trigonal H3YAs2O8 (P-3m1, No. 164) by ML-r2SCAN => cohesive energy (E_coh) 4.57 eV/atom
monoclinic SiNi2Sn6 (Cm, No. 8) by ML-r2SCAN => spectral reflectance R(λ) at 633 nm 67.2 %
monoclinic FeNa3Cs2O4 (P21/c, No. 14) by ML-r²SCAN+U and HSE06 => strongest infrared line wavenumber 518 cm-1
monoclinic WSnScBaO5N (Cm, No. 8), 300 K by ML-r2SCAN => median mean free path of heat-carrying phonons 25.1 nm
cubic NiMgLa4 (F-43m, No. 216), neutral V_La center, lanthanum-rich environment by ML-r2SCAN => defect formation energy (no ionic relaxation) 1.79 eV
Ba8P5Br (I-4) by ML-r²SCAN+rVV10 shifted to the HSE06 gap => Δn (long-wavelength limit) 0.056
Ge/Si1−xSnx (x = 0.03125) heterostructure, (110) orientation, at the in-plane lattice constant of Si0.5625Ge0.4375 by ML-HSE06 + spin-orbit coupling => predicted band gap Eg of Ge 0.517 eV
tetragonal Ni2GaBa (P4/mmm, No. 123) by ML-r2SCAN => minimum principal-axis bare plasma energy ħω_p,min 1.99 eV